ML-r2SCAN+rVV10 with HSE06 band edges predicts that monolayer antimonene on Sn(100) (remark: this method failed a lab check) has an electron barrier of 0.74 eV. ML-r2SCAN+rVV10 with HSE06 band edges gives the WSi2(110)/ML Bi2Se3 junction (remark: this method failed a lab check) an electron barrier of -0.74 eV. ML-r2SCAN+rVV10 with HSE06 band edges gives monolayer GaSe on Rh(110) (remark: this method failed a lab check) an electron barrier of 1.02 eV. ML-r2SCAN+rVV10 with HSE06 band edges gives the TiTe2/ML Sb2Te3 junction (remark: this method failed a lab check) an electron barrier of 0.39 eV. ML-r2SCAN+rVV10 with HSE06 band edges gives monolayer h-BN on Pd(100) (remark: this method failed a lab check) an electron barrier of 2.88 eV. ML-r2SCAN+rVV10 with HSE06 band edges gives the Fe(100)/ML WS2 junction (remark: this method failed a lab check) an electron barrier of 0.49 eV. ML-r2SCAN+rVV10 with HSE06 band edges predicts that the PtTe/ML PtSe2 junction (remark: this method failed a lab check) has an electron barrier of 0.84 eV. ML-r2SCAN+rVV10 with HSE06 band edges gives the NbSe2/ML WSSe (S side down) junction (remark: this method failed a lab check) an electron barrier of 1.48 eV. ML-r2SCAN+rVV10 with HSE06 band edges gives the Ni(100)/ML ZrNCl junction (remark: this method failed a lab check) an electron barrier of 0.06 eV. ML-r2SCAN+rVV10 with HSE06 band edges predicts that the Au(111)/ML MoSSe (S side down) junction (remark: this method failed a lab check) has an electron barrier of 0.44 eV. ML-r2SCAN+rVV10 with HSE06 band edges gives the Tl(10-10)/ML WSSe (Se side down) junction (remark: this method failed a lab check) an electron barrier of 0.59 eV. ML-r2SCAN+rVV10 with HSE06 band edges predicts that monolayer Bi2Se3 on TaS2 (remark: this method failed a lab check) has an electron barrier of 0.47 eV. ML-r2SCAN+rVV10 with HSE06 band edges predicts that the Ag(111)/ML ZrSe2 junction (remark: this method failed a lab check) has an electron barrier of 0.21 eV. ML-r2SCAN+rVV10 with HSE06 band edges predicts that the HfSiS/ML GeS junction (remark: this method failed a lab check) has an electron barrier of 1.54 eV. ML-r2SCAN+rVV10 with HSE06 band edges gives the Fe(110)/ML arsenene junction (remark: this method failed a lab check) an electron barrier of 0.79 eV. ML-r2SCAN+rVV10 with HSE06 band edges predicts that the NiSi2(110)/ML PbI2 junction (remark: this method failed a lab check) has an electron barrier of 0.31 eV. ML-r2SCAN+rVV10 with HSE06 band edges gives the Pt(100)/ML GeS junction (remark: this method failed a lab check) an electron barrier of 0.97 eV. ML-r2SCAN+rVV10 with HSE06 band edges gives monolayer MoTe2 on Al(110) (remark: this method failed a lab check) an electron barrier of 0.45 eV. ML-r2SCAN+rVV10 with HSE06 band edges gives monolayer ZrS2 on Au(100) (remark: this method failed a lab check) an electron barrier of 0.36 eV. ML-r2SCAN+rVV10 with HSE06 band edges predicts that the CoSi2(111)/ML α-In2Se3 (octahedral In down) junction (remark: this method failed a lab check) has an electron barrier of -0.38 eV. ML-r2SCAN+rVV10 with HSE06 band edges predicts that monolayer MoSi2N4 on Sn(100) (remark: this method failed a lab check) has an electron barrier of 0.44 eV. ML-r2SCAN+rVV10 with HSE06 band edges gives the Cu3Au(111)/ML MoSSe (Se side down) junction (remark: this method failed a lab check) an electron barrier of 0.76 eV. ML-r2SCAN+rVV10 with HSE06 band edges gives the TaS2/ML ZrS3 junction (remark: this method failed a lab check) an electron barrier of 1.38 eV. ML-r2SCAN+rVV10 with HSE06 band edges predicts that monolayer PdS2 on IrTe2 (remark: this method failed a lab check) has an electron barrier of 0.95 eV.